Surrogate-model predictions

| crystal | space group | case | method | result |
|---|---|---|---|---|
| zinc-blende GaP | - | selenium atom occupying a phosphorus lattice site next to interstitial lithium (Se_P–Li_i) | ML-predicted HSE | binding energy E_b (neutral pair from neutral constituents, > 0 is attractive) -0.15 eV |
| beta-N4Si3 | - | aluminum atom occupying a silicon lattice site next to interstitial lithium (Al_Si–Li_i) | ML-predicted HSE | binding energy E_b (neutral pair from neutral constituents, > 0 is attractive) 5.33 eV |
| wurtzite AlN | - | interstitial hydrogen next to interstitial sodium (H_i–Na_i) | ML-estimated HSE | binding energy E_b (neutral pair from neutral constituents, > 0 is attractive) 4.13 eV |
| quartz (O2Si) | P3221 | vacant oxygen site next to interstitial copper (Va_O–Cu_i) | ML-estimated HSE | binding energy E_b (Va_O⁰ + Cu_i⁺ -> (Va_O–Cu_i)⁺, > 0 is attractive) 0.85 eV |
| cubic Sc2O3 | Ia-3 | N on O's site next to Na on Sc's site | surrogate HSE | binding energy E_b (N_O⁴⁺ + Na_Sc²⁻ -> (N_O–Na_Sc)²⁺, > 0 is attractive) 3.04 eV |
| m-O2Zr | - | molybdenum atom occupying a zirconium lattice site next to a scandium atom occupying a zirconium lattice site (Mo_Zr–Sc_Zr) | ML-HSE | binding energy E_b (Fermi level at the host's own trapped hole's level, > 0 is attractive) 0.01 eV |
| bixbyite In2O3 | - | phosphorus atom occupying an indium lattice site next to a zinc atom occupying an indium lattice site (P_In–Zn_In) | estimated HSE | binding energy E_b (neutral pair from neutral constituents, > 0 is attractive) 2.79 eV |
| rutile O2Ti | - | fluorine atom occupying an oxygen lattice site next to a magnesium atom occupying a titanium lattice site (F_O–Mg_Ti) | surrogate HSE | binding energy E_b (F_O⁺ + Mg_Ti²⁻ -> (F_O–Mg_Ti)⁻, > 0 is attractive) 0.23 eV |